Calculated results with some random noise added

| Compound | Symmetry | Case | Functional | Remark | Result |
|---|---|---|---|---|---|
| 4H-SiC | P63mc | Cl replacing a C atom beside As at a Si site | approximate HSE06 | - | energy of the +1/0 transition above the valence band top 2.63 eV |
| m-HfO2 | - | S on the O sublattice adjacent to the Nb_Hf substitutional defect | approximate HSE06 | a level of Nb_Hf–S_O may be missing | binding energy of the complex formed via Nb_Hf(+1) + S_O(+4) → Nb_Hf–S_O(+5) -0.65 eV |
| Hf0.5Zr0.5O2 in hafnia's polar orthorhombic form, with Hf and Zr in alternate (001) planes | - | C on O's site next to a vacancy of O | approximate HSE06 | the host may rearrange around C_O–v_O(+6); C_O–v_O(+6) may not be converged | +6/+3 level, VBM-referenced 2.76 eV |
| monoclinic ZrO2 | P21/c | Cl at a site normally held by O adjacent to the La-on-Zr substitution | approximate HSE06 | - | E(+2/0) − E_VBM 0.79 eV |
| wurtzite GaN | - | vacancy left by a missing N atom next to the Ge-on-Ga substitution | approximate HSE06 | - | binding energy when E_F lies at mid-gap -0.99 eV |
| crystalline InGaZnO4, with Ga and Zn ordered in rows | - | Li on Zn's site next to Zn on Ga's site | approximate HSE06 | - | transition level above valence band (+1/0) 0.1 eV |
| diamond cubic Si | - | B on Si's site next to S on Si's site | approximate HSE06 | - | binding energy (attraction positive) for B_Si(-1) + S_Si(+2) → B_Si–S_Si(+1) 0.3 eV |